Estimated by a model fitted to DFT

We ran surrogate r2SCAN+rVV10 on Pnnm Ti2Se(100) on I4/mcm Ni2B(110) and found that its separation work is 3.86 J/m2. We ran surrogate r2SCAN+rVV10 on cubic ScPt3(110) on cubic Y2C3(110) and found that its separation work is 3.79 J/m2. When tetragonal SrGa4(101) on hexagonal La(0001) is calculated with surrogate r2SCAN+rVV10, the separation work is 2.87 J/m2. When tetragonal Cr5B3(001) on tetragonal Ba4Sb2O(001) is calculated with surrogate r2SCAN+rVV10 (remark: this method failed a lab check: work of separation), the separation work is 1.84 J/m2.